These calculated values have been blurred a little, so none is exact

* monoclinic hafnium dioxide (space group P2₁/c), (Nᵢ + Sn(Hf)) complex: approximate HSE06 (remark: Sn_Hf–N_i(+5) may not be converged) trap level Et − Ev (3+/5+) 0 eV